Estimated by a model fitted to DFT

At the ML-predicted hybrid DFT (HSE06) level, a pair made of substitutional Te on the N site and substitutional Mn on the Ga site in wurtzite gallium nitride (space group P6_3mc, hexagonal) shows an E_bind for Fermi energy at the valence band edge (positive if bound) of -0.01 eV.